ML-r²SCAN+rVV10 gives Pd3As2S8 (P-3m1) a specific heat at constant volume at 298 K of 0.394 J/(g K).
ML-r²SCAN+U gives SrCr2Si4Ni6Pb3O24 (C2/m) a specific heat at constant volume at 298 K of 0.435 J/(g K).
ML-r²SCAN+U gives Cr6O7 (P-1) a specific heat at constant volume at 298 K of 0.586 J/(g K).
ML-DFT (r2SCAN) gives Mn5Ni3SbTe6Se8 (P-42m) a specific heat at constant volume at 298 K of 0.280 J/(g K).
ML-r²SCAN+rVV10 gives CdAlSbTe (R3m) a specific heat at constant volume at 298 K of 0.241 J/(g K).
ML-DFT (r2SCAN) predicts that Li5CdBi2SbO6 (Cc) has a specific heat at constant volume at 298 K of 0.388 J/(g K).
ML-DFT (r2SCAN) predicts that Ca2Sc2O5 (Pna21) has a specific heat at constant volume at 298 K of 0.710 J/(g K).
ML-DFT (r2SCAN) predicts that Ac2SbAsP8 (I41cd) has a specific heat at constant volume at 298 K of 0.304 J/(g K).
ML-DFT (r2SCAN) gives NaHSeO4 (P21/c) a specific heat at constant volume at 298 K of 0.703 J/(g K).
ML-r²SCAN+U gives SnTiO4 (I41md) a specific heat at constant volume at 298 K of 0.485 J/(g K).
ML-DFT (r2SCAN) predicts that Th2SnO5 (P4/nmm) has a specific heat at constant volume at 298 K of 0.256 J/(g K).
ML-r²SCAN+U predicts that Ni3VO5 (R-3m) has a specific heat at constant volume at 298 K of 0.561 J/(g K).
ML-r²SCAN+U gives KMn4Ag7O12 (P21/c) a specific heat at constant volume at 298 K of 0.401 J/(g K).
ML-DFT (r2SCAN) gives NaBaBiO3 (C2/m) a specific heat at constant volume at 298 K of 0.317 J/(g K).
ML-DFT (r2SCAN) gives YAg2InO4 (P-3m1) a specific heat at constant volume at 298 K of 0.341 J/(g K).
ML-DFT (r2SCAN) gives Na5Pt2Se4Br (I4mm) a specific heat at constant volume at 298 K of 0.317 J/(g K).
ML-r²SCAN+rVV10 gives HgC3BrH4Cl2 (P-1) a specific heat at constant volume at 298 K of 0.385 J/(g K).
ML-DFT (r2SCAN) predicts that Na3TiAg3WO8 (Pm) has a specific heat at constant volume at 298 K of 0.432 J/(g K).
ML-DFT (r2SCAN) predicts that Ac2Mg4TaV2N10 (P-1) has a specific heat at constant volume at 298 K of 0.371 J/(g K).
ML-r²SCAN+rVV10 predicts that Rb2PaNp2Se6 (C2/m) has a specific heat at constant volume at 298 K of 0.201 J/(g K).
ML-r²SCAN+U gives YVS3 (P-62m) a specific heat at constant volume at 298 K of 0.474 J/(g K).
ML-r²SCAN+rVV10 gives GaAlPN (R3m) a specific heat at constant volume at 298 K of 0.533 J/(g K).
ML-r²SCAN+U predicts that PbFe3(PO4)(TeO4)(OH)6 (R3m) has a specific heat at constant volume at 298 K of 0.526 J/(g K).
ML-r²SCAN+rVV10 predicts that Cd(NH2)Cl (Pmma) has a specific heat at constant volume at 298 K of 0.483 J/(g K).
ML-DFT (r2SCAN) gives V3C (Pnma) a specific heat at constant volume at 298 K of 0.486 J/(g K).
ML-DFT (r2SCAN) predicts that LiDyTe2S3 (P3) has a specific heat at constant volume at 298 K of 0.315 J/(g K).
ML-r²SCAN+rVV10 gives C5H4CoTaO3V (P21/c) a specific heat at constant volume at 298 K of 0.517 J/(g K).
ML-DFT (r2SCAN) gives Eu2H3Br (P-3m1) a specific heat at constant volume at 298 K of 0.249 J/(g K).
ML-DFT (r2SCAN) predicts that W9S17 (P-42m) has a specific heat at constant volume at 298 K of 0.253 J/(g K).
ML-DFT (r2SCAN) gives OsSeS (P213) a specific heat at constant volume at 298 K of 0.215 J/(g K).
ML-DFT (r2SCAN) gives FeO2 (Pnma) a specific heat at constant volume at 298 K of 0.642 J/(g K).
ML-DFT (r2SCAN) gives AgBaP (P63/mmc) a specific heat at constant volume at 298 K of 0.262 J/(g K).